# Estimates from a network trained on simulations for materials that may not exist (not simulated directly)

NaVSe2 (R-3m) was studied in ML-r²SCAN (remark: without LO-TO splitting), where its highest-frequency Γ mode without LO–TO splitting equals 266 cm^-1.

Ga2S6TlV (C2/c, no. 15) was studied in ML-r²SCAN (remark: without LO-TO splitting), where its highest-frequency Γ mode without LO–TO splitting equals 438 cm^-1.

Within ML-PBE0, NaBeBO3 (P21/c) (remark: without LO-TO splitting) is found to have a highest-frequency Γ mode without LO–TO splitting of 1433 cm^-1.

Within ML-r²SCAN, NaHgCl3 (R-3) (remark: without LO-TO splitting) is found to have a highest-frequency Γ mode without LO–TO splitting of 245 cm^-1.

O6Pb2ScTa (Fm-3m, no. 225) was studied in ML-B3LYP (remark: without LO-TO splitting), where its highest-frequency Γ mode without LO–TO splitting equals 834 cm^-1.

Ca7Mn2Nb4O21 (P4mm, no. 99) was studied in ML-r²SCAN (remark: without LO-TO splitting), where its highest-frequency Γ mode without LO–TO splitting equals 883 cm^-1.

Within ML-r2SCAN+rVV10, Ca2CuNi3Ge2S8 (C222) (remark: without LO-TO splitting) is found to have a highest-frequency Γ mode without LO–TO splitting of 422 cm^-1.

Within ML-r²SCAN, Rb4Y3BiSe8 (P2/m) (remark: without LO-TO splitting) is found to have a highest-frequency Γ mode without LO–TO splitting of 200 cm^-1.

Within ML-r²SCAN, O6ScSi2 (P4_32_12, no. 96) (remark: without LO-TO splitting) is found to have a highest-frequency Γ mode without LO–TO splitting of 1164 cm^-1.

IMn (P4_2/ncm, no. 138) was studied in ML-r2SCAN+rVV10 (remark: without LO-TO splitting), where its highest-frequency Γ mode without LO–TO splitting equals 226 cm^-1.

RhGa3Sb2Po2 (P-4m2) was studied in ML-r2SCAN+rVV10 (remark: without LO-TO splitting), where its highest-frequency Γ mode without LO–TO splitting equals 231 cm^-1.

Within ML-r²SCAN, B3F12La (P6_3/m, no. 176) (remark: without LO-TO splitting) is found to have a highest-frequency Γ mode without LO–TO splitting of 1283 cm^-1.

Within ML-r²SCAN, AgLa3O6 (P-1, no. 2) (remark: without LO-TO splitting) is found to have a highest-frequency Γ mode without LO–TO splitting of 580 cm^-1.

Within ML-r²SCAN, AgInO8Se2 (R-3, no. 148) (remark: without LO-TO splitting) is found to have a highest-frequency Γ mode without LO–TO splitting of 933 cm^-1.

LiS8Tl3U3 (R-3m, no. 166) was studied in ML-r2SCAN+rVV10 (remark: without LO-TO splitting), where its highest-frequency Γ mode without LO–TO splitting equals 312 cm^-1.

Within ML-r²SCAN, IrMg9Pd3Sn9 (Pm, no. 6) (remark: without LO-TO splitting) is found to have a highest-frequency Γ mode without LO–TO splitting of 257 cm^-1.